{"compound": "NaYS₂", "space_group": "R3̄m", "method": "ML-DD-r2SCANH", "lowest direct band-to-band transition energy minus band gap in DD-r2SCANH [eV]": 1.012}
{"compound": "Ba₃Al₂As₄", "space_group": "C2/c", "system": "at 300 K", "method": "ML-DFT-r2SCAN", "ω at 90% κph accumulation [cm^-1]": 103}
{"compound": "Rb₂Y₂NpS₆", "space_group": "C2/m", "method": "ML-r2SCAN+rVV10", "conduction-band density-of-states effective mass [m_e]": 8.2}
{"compound": "ThCrSb₃", "space_group": "Pbcm", "method": "ML-DFT-r2SCAN", "density ρ [g/cc]": 8.53}